Calculated results with some random noise added

crystal  system  method  complex binding energy with E_F at mid-gap [eV]
monoclinic HfO2  S on O's site next to Zr on Hf's site  approximate HSE06  0.14